# Machine-learning estimates for known or invented materials

tetragonal FeCu3Sn4 (space group P4/mmm), (104) facet | ML-RPBE | RPBE adsorption energy of O: 0.43 eV
amorphous In63Zn19Si18 oxide | ML-r2SCAN with HSE06's shift (remark: a learned potential made the glass; this method failed a lab check) | predicted Tauc band gap: 2.52 eV
monoclinic LiGaO4F (space group C2/m) | ML-DFT-r2SCAN | m_h*: 6.2 m₀
rhombohedral SrZr4(PO4)6 (space group R-3) | ML-DFT-r2SCAN | isotropic average of the lattice thermal conductivity tensor at 300 K without isotopic disorder (phonon Boltzmann equation, r2SCAN meta-GGA): 0.95 W/mK
amorphous titanium-selenium (10 at.% Ti and 90 at.% Se) | ML-r2SCAN+rVV10 (remark: a learned potential made the glass) | elastic modulus: 14.4 GPa
cubic YTh3S4 (space group Pm-3m) | ML-DFT-PBEsol | G-modulus: 44.2 GPa
monoclinic EuThSi2O7 (space group C2) | ML-DFT-r2SCAN | average electron effective mass: 0.56 m₀
Ba3Ca6Mg2O3 (space group Pm) | ML-r2SCAN+rVV10 | predicted VBM–CBM gap: 0.00 eV
crystalline ReIr–a-HfO2 interface, with 4.5 interfacial O atoms per nm² | ML-DFT-r2SCAN (remark: a learned potential made the glass) | unrelaxed interfacial separation energy per unit area: 2.14 J/m²
orthorhombic Sr12CaMg5 (space group Immm) | ML-DFT-r2SCAN | predicted VBM–CBM gap: 0.00 eV
AlAs0.5P0.5/GaAs on AlAs0.5P0.5(001) | ML-HSE06 with spin–orbit coupling (remark: this method failed a lab check) | conduction-band offset (GaAs minus AlAs0.5P0.5): 0.25 eV
orthorhombic Zr20Zn13 (space group Cmm2) | ML-DFT-r2SCAN | intraband plasma frequency: 1.76 eV
rhombohedral LiNbO3 (space group R-3c) | ML-GW (G₀W₀@r2SCAN) | predicted VBM–CBM gap: 4.27 eV
orthorhombic AuSiNS (space group Pna21), nitrogen antisite on the sulfur site (N_S) | ML-r2SCAN with HSE06 band edges (remark: further charges may be stable) | ε(0/−1) − E_v: 0.51 eV
Si0.71875Ge0.21875Sn0.0625/Cd0.125Mg0.875S0.625Se0.375 on GaAs(110) | ML-HSE06 with spin–orbit coupling (remark: this method failed a lab check) | conduction-band offset (Cd0.125Mg0.875S0.625Se0.375 minus Si0.71875Ge0.21875Sn0.0625): 0.38 eV
SmAgSe2 (space group P-421m) | ML-r2SCANh | clamped-ion dielectric permittivity ε(∞): 7.47